Surrogate-model predictions

crystal, theory, remark, work of separation (WoS) [J m⁻²]
InAs(111)A/AlSb(111)B stack, ML-predicted r²SCAN+rVV10, -, 2.1
I4/mcm Ta5Ge3(110) on P-3m1 La2O3(0001), ML-predicted r²SCAN+rVV10, this method failed a lab check: work of separation, 2.2
TbMg(111)/Pd2Si(0001) stack, ML-predicted r²SCAN+rVV10, -, 3
Zr5Al3C(0001)/PtCoO2(0001) stack, ML-predicted r²SCAN+rVV10, -, 6.5